cubic AlZnY3S7 (Fm-3m) | ML-r2SCAN | hole effective mass mp* 1.02 m_e
tetragonal AlPd5Mg4 (P4/mmm) | ML-r2SCAN | elastic shear modulus 37.8 GPa
hexagonal Bi2O3(10-10) (P63) | ML-r2SCAN | surface energy γ 0.25 J m-2
pyrochlore Ta2Ca2O7 | ML-r2SCANh | static dielectric constant κ 58.7